Output of a DFT surrogate for possibly hypothetical materials (not simulated directly)

When amorphous Al61In17Sn15Ga7 oxide is calculated with ML-r2SCAN with HSE06's shift (remark: a learned potential made the glass; this method failed a lab check), the predicted band gap energy by the Tauc method is 3.55 eV.